Estimated by a model fitted to DFT

[ML-predicted r2SCAN+rVV10] CrB-type NiB (111) on top of δ-TaNi3 (001): work of interfacial separation = 4.12 J/m2
[ML-predicted r2SCAN+rVV10] P42/mnm MoO2(001) on P4/mmm BaNb7O9(001): work of interfacial separation = 1.49 J/m2
[ML-predicted r2SCAN+rVV10] tetragonal CuAl2 (101) on top of orthorhombic Ca2Si (100) (remark: this method failed a lab check: work of separation): work of interfacial separation = 1.29 J/m2
[ML-predicted r2SCAN+rVV10] trigonal PtS2 (0001) on top of rhombohedral NaScO2 (10-14): work of interfacial separation = 0.44 J/m2
[ML-predicted r2SCAN+rVV10] cubic V3Ge (100) on top of tetragonal Ti5Si4 (001): work of interfacial separation = 4.99 J/m2
[ML-predicted r2SCAN+rVV10] Fm-3m Ir(100) on R-3m Ba2PCl(0001) (remark: this method failed a lab check: work of separation): work of interfacial separation = 1.05 J/m2
[ML-predicted r2SCAN+rVV10] hexagonal ZrNi3 (0001) on top of cubic LaRh2 (111): work of interfacial separation = 3.43 J/m2
[ML-predicted r2SCAN+rVV10] Mn5Si3-type Ti5Si3 (10-10) on top of fcc Cu (111): work of interfacial separation = 3.6 J/m2
[ML-predicted r2SCAN+rVV10] cubic LuS (100) on top of cubic BaMoO3 (100): work of interfacial separation = 2.09 J/m2
[ML-predicted r2SCAN+rVV10] Mo (110) on top of LiGaO2 (010) (remark: this method failed a lab check: a work of adhesion's change between two substrates): work of separation (WoS) = 2.14 J/m2
[ML-predicted r2SCAN+rVV10] hexagonal AlB2 (10-11) on top of B3 AlSb (100) (remark: this method failed a lab check: work of separation): work of interfacial separation = 1.41 J/m2
[ML-predicted r2SCAN+rVV10] orthorhombic AuSn4 (001) on top of orthorhombic TiP2S6 (100) (remark: this method failed a lab check: work of separation): work of interfacial separation = 0.28 J/m2
[ML-predicted r2SCAN+rVV10] P63/mmc Sr(10-11) on Cmcm CrB(111): work of interfacial separation = 2.42 J/m2
[ML-predicted r2SCAN+rVV10] monoclinic Ni3Sn4 (20-1) on top of hexagonal AuSn (10-11): work of interfacial separation = 1.81 J/m2
[ML-predicted r2SCAN+rVV10] F-43m ZnS(100) on P-43m Cu3NbS4(110): work of interfacial separation = 0.75 J/m2
[ML-predicted r2SCAN+rVV10] cubic Si (100) on top of cubic NbRuSb (100): work of interfacial separation = 2.48 J/m2